Properties predicted by machine learning for known or invented materials:

| Crystal | Symmetry | Case | Method | Remark | Result |
|---|---|---|---|---|---|
| lead metatantalate (PbTa₂O₆) | R-3m, #166 | interstitial Pb (Pbᵢ), growth conditions giving the lowest defect formation energy | ML-r²SCAN with HSE06 band edges | further charges may be stable | defect formation energy at mid-gap 1.14 eV |
| AlAgP₂S₆ | Fdd2, #43 | Na-for-S substitution (Na_S), growth conditions giving the lowest defect formation energy | ML-r²SCAN with HSE06 band edges | further charges may be stable | defect formation energy at mid-gap 1.88 eV |
| HfHg2CdTe4 | I-42m | interstitial H, in the growth that favours it most | ML-r²SCAN+rVV10 with HSE06 band edges | further charges may be stable | defect formation energy at mid-gap 1.34 eV |
| Cd₄OSe₃ | Pmn2₁, #31 | Cd-on-Se antisite (Cd_Se), growth conditions giving the lowest defect formation energy | ML-r²SCAN with HSE06 band edges | further charges may be stable | defect formation energy at mid-gap 0.07 eV |
| zinc phosphorus trisulfide (Zn₂P₂S₆) | C2/m, #12 | missing S atom (v_S), growth conditions giving the lowest defect formation energy | ML-r²SCAN+rVV10 with HSE06 band edges | further charges may be stable | defect formation energy at mid-gap 0.76 eV |
| SrZn3TiN4 | I41/a | Ti on Zn's site, in the growth that favours it most | ML-r²SCAN with HSE06 band edges | further charges may be stable | defect formation energy at mid-gap 0.27 eV |
| ordered Mg₀.₈Zn₀.₂Se | R3m, #160 | F-for-Se substitution (F_Se) | an ML model of the study of a defect (r²SCAN+rVV10, against HSE06's band edges) | further charges may be stable | defect formation energy for a midgap Fermi level, minimized over the allowed atomic chemical potentials 0.99 eV |
| Mg2CdSe3 | Cc | Se on Cd's site, in the growth that favours it most | ML-r²SCAN+rVV10 with HSE06 band edges | further charges may be stable | defect formation energy at mid-gap 1.80 eV |
| SnHfO₄ | Cmmm, #65 | N-for-Sn substitution (N_Sn), growth conditions giving the lowest defect formation energy | ML-r²SCAN with HSE06 band edges | further charges may be stable | defect formation energy at mid-gap 6.49 eV |
| Ga₂Sr₃O₆ | I4/mmm, #139 | S-for-O substitution (S_O), growth conditions giving the lowest defect formation energy | ML-r²SCAN with HSE06 band edges | further charges may be stable | defect formation energy at mid-gap 1.98 eV |
| ordered CdSe₀.₇₅S₀.₂₅ | I-42m, #121 | missing S atom (v_S), growth conditions giving the lowest defect formation energy | ML-r²SCAN+rVV10 with HSE06 band edges | further charges may be stable | defect formation energy at mid-gap 1.11 eV |
| aluminum fluoride (AlF₃) | R-3c, #167 | Sn-for-Al substitution (Sn_Al), growth conditions giving the lowest defect formation energy | ML-r²SCAN with HSE06 band edges | further charges may be stable | defect formation energy at mid-gap 0.81 eV |
| SnIn₂ZnO₆ | Ibca, #73 | Mn-for-Zn substitution (Mn_Zn) | an ML model of the study of a defect (r²SCAN, against HSE06's band edges) | further charges may be stable | defect formation energy for a midgap Fermi level, minimized over the allowed atomic chemical potentials -1.47 eV |
| ordered Hf₀.₅Ti₀.₅O₂ | I4₁/a, #88 | Cl-for-O substitution (Cl_O), growth conditions giving the lowest defect formation energy | ML-r²SCAN with HSE06 band edges | further charges may be stable | defect formation energy at mid-gap 1.14 eV |
| Al₂MgCaTe₂S₃ | P3m1, #156 | Tm-for-Al substitution (Tm_Al) | an ML model of the study of a defect (r²SCAN+rVV10, against HSE06's band edges, with one trapped carrier's self-interaction removed) | further charges may be stable | defect formation energy for a midgap Fermi level, minimized over the allowed atomic chemical potentials 0.85 eV |
| Nb₃CuO₈ | P2₁/c, #14 | F-for-O substitution (F_O), growth conditions giving the lowest defect formation energy | ML-r²SCAN with HSE06 band edges | further charges may be stable | defect formation energy at mid-gap 1.17 eV |
| LiBe2InTe4 | I-4 | Ba on Be's site | an ML model of the study of a defect (r²SCAN, against HSE06's band edges) | further charges may be stable | defect formation energy for a midgap Fermi level, minimized over the allowed atomic chemical potentials 2.37 eV |
| ordered Mg₀.₅Cd₀.₅Se | P3m1, #156 | Na-for-Cd substitution (Na_Cd), growth conditions giving the lowest defect formation energy | ML-r²SCAN+rVV10 with HSE06 band edges | further charges may be stable | defect formation energy at mid-gap 0.56 eV |
| C₄H₁₂F₆N₁₀Si | P-1, #2 | Te-for-F substitution (Te_F), growth conditions giving the lowest defect formation energy | ML-r²SCAN with HSE06 band edges | further charges may be stable | defect formation energy at mid-gap 3.57 eV |
| rocksalt radium oxide | - | missing O atom (v_O), growth conditions giving the lowest defect formation energy | ML-r²SCAN with HSE06 band edges | further charges may be stable | defect formation energy at mid-gap -1.38 eV |
| SnCuSiP₃ | Cc, #9 | Pt interstitial (Ptᵢ) | an ML model of the study of a defect (r²SCAN, against HSE06's band edges) | further charges may be stable | defect formation energy for a midgap Fermi level, minimized over the allowed atomic chemical potentials 2.56 eV |
| ordered Mg₀.₂₅Cd₀.₅Zn₀.₂₅Se | I-4, #82 | Al-for-Mg substitution (Al_Mg), growth conditions giving the lowest defect formation energy | ML-r²SCAN+rVV10 with HSE06 band edges | further charges may be stable | defect formation energy at mid-gap -0.56 eV |
| zinc thiogallate (ZnGa₂S₄) | I-4, #82 | Ni interstitial (Niᵢ), growth conditions giving the lowest defect formation energy | ML-r²SCAN with HSE06 band edges | further charges may be stable | defect formation energy at mid-gap 1.54 eV |
| Cu₂LiPS₄ | I-42m, #121 | Cu-on-Li antisite (Cu_Li), growth conditions giving the lowest defect formation energy | ML-r²SCAN+rVV10 with HSE06 band edges | further charges may be stable | defect formation energy at mid-gap -0.04 eV |
| Al2S3 | I41/amd | Mn on Al's site, in the growth that favours it most | ML-r²SCAN with HSE06 band edges | further charges may be stable | defect formation energy at mid-gap 0.04 eV |
| TiSrLi₂Se₄ | I-42m, #121 | interstitial Sr (Srᵢ) | an ML model of the study of a defect (r²SCAN+rVV10, against HSE06's band edges) | further charges may be stable | defect formation energy for a midgap Fermi level, minimized over the allowed atomic chemical potentials 2.16 eV |
| copper antimony disulfide (CuSbS₂) | Pnma, #62 | Mg-for-Cu substitution (Mg_Cu), growth conditions giving the lowest defect formation energy | ML-r²SCAN+rVV10 with HSE06 band edges | further charges may be stable | defect formation energy at mid-gap 0.80 eV |
| copper indium sulfide (CuInS₂) | I-42d, #122 | interstitial S (Sᵢ), growth conditions giving the lowest defect formation energy | ML-r²SCAN with HSE06 band edges | further charges may be stable | defect formation energy at mid-gap 1.93 eV |
| Zr₃SiO₈ | P-43m, #215 | F-for-O substitution (F_O), growth conditions giving the lowest defect formation energy | ML-r²SCAN with HSE06 band edges | further charges may be stable | defect formation energy at mid-gap -1.06 eV |
| ErKCs₂Cl₆ | Fm-3m, #225 | O-for-Cl substitution (O_Cl), growth conditions giving the lowest defect formation energy | ML-r²SCAN+rVV10 with HSE06 band edges | further charges may be stable | defect formation energy at mid-gap 1.45 eV |
| Ba2PtZrO6 | Fm-3m | Sr on Ba's site | an ML model of the study of a defect (r²SCAN+rVV10, against HSE06's band edges, with one trapped carrier's self-interaction removed) | further charges may be stable | defect formation energy for a midgap Fermi level, minimized over the allowed atomic chemical potentials 0.10 eV |
| NbYN₂ | R3m, #160 | Nb-on-Y antisite (Nb_Y), growth conditions giving the lowest defect formation energy | ML-r²SCAN with HSE06 band edges | further charges may be stable | defect formation energy at mid-gap 1.05 eV |